# Machine-learning estimates for materials that may not exist (not calculations)

K4Co3NiF12 (Pnma) (temperature: 300 K) was studied in ML-r2SCAN+U, where its isotope-pure lattice thermal conductivity (LTC) equals 1.62 W/mK. TaV2/InGaP2(110) was studied in ML-r2SCAN with HSE06 band edges (remark: this method failed a lab check), where its barrier height Φ_Bn equals 0.86 eV.